Estimates for ideal, clean interfaces

| crystal | method | remark | result |
|---|---|---|---|
| Pm-3m MgPd(111) on Pm-3n Nb3Sn(111) | ML-predicted r2SCAN+rVV10 | - | separation work 3.68 J/m² |
| Pm-3m LaPd3(110) on Pnma SrSnO3(001) | ML-predicted r2SCAN+rVV10 | this method failed a lab check: work of separation | separation work 2.45 J/m² |
| Pt (001) on TiAl-terminated Ti<sub>3</sub>AlC (111) | ML-predicted r2SCAN+rVV10 | this method has passed no lab check, and failed one on pairs that react | ideal work of separation (W<sub>sep</sub>) 6.03 J/m² |
| orthorhombic SrRuO<sub>3</sub> (010)/cubic ZnAl<sub>2</sub>O<sub>4</sub> (100) | ML-predicted r2SCAN+rVV10 | this method failed a lab check: work of separation | separation work 2.29 J/m² |
| cubic LaMg (110)/orthorhombic Nb<sub>2</sub>B<sub>3</sub> (010) | ML-predicted r2SCAN+rVV10 | - | separation work 3.07 J/m² |
| orthorhombic TiSi (210)/hexagonal Ru (10-11) | ML-predicted r2SCAN+rVV10 | - | separation work 4.7 J/m² |
| Ce (001) on CoSi<sub>2</sub> (111) | ML-predicted r2SCAN+rVV10 | this method has passed no lab check, and failed one on pairs that react | ideal work of separation (W<sub>sep</sub>) 3.7 J/m² |
| Cmce CoGe2(201) on P21/c ZnAs2(100) | ML-predicted r2SCAN+rVV10 | this method failed a lab check: work of separation | separation work 0.98 J/m² |
| Rh (001) on VB (101) | ML-predicted r2SCAN+rVV10 | this method has passed no lab check, and failed one on pairs that react | ideal work of separation (W<sub>sep</sub>) 5.16 J/m² |
| cubic Na (110)/tetragonal Hf<sub>2</sub>Si (211) | ML-predicted r2SCAN+rVV10 | - | separation work 1.17 J/m² |
| Pm-3m YZn(100) on Pnma Sn2S3(001) | ML-predicted r2SCAN+rVV10 | this method failed a lab check: work of separation | separation work 3.82 J/m² |
| trigonal SiTe<sub>2</sub> (0001)/cubic HoS (100) | ML-predicted r2SCAN+rVV10 | - | separation work 1.01 J/m² |
| tetragonal CrO<sub>2</sub> (100)/tetragonal Ta<sub>3</sub>B<sub>2</sub> (110) | ML-predicted r2SCAN+rVV10 | - | separation work 3.75 J/m² |
| Pm-3m ThTe(111) on P63/mmc Ti(10-11) | ML-predicted r2SCAN+rVV10 | - | separation work 2.56 J/m² |
| cubic SrTiO<sub>3</sub> (100)/tetragonal InGaSb<sub>2</sub> (001) [zincblende (100)] | ML-predicted r2SCAN+rVV10 | - | separation work 0.82 J/m² |
| cubic Pd (110)/hexagonal NbB<sub>2</sub> (0001) | ML-predicted r2SCAN+rVV10 | - | separation work 5.27 J/m² |